At the ML-r2SCAN+rVV10 with HSE06 band edges level, a hexagonal AuSn(0001) contact on tetragonal InGaP2(100) [zincblende (110)] (remark: this method failed a lab check) shows an electron barrier of 1.07 eV.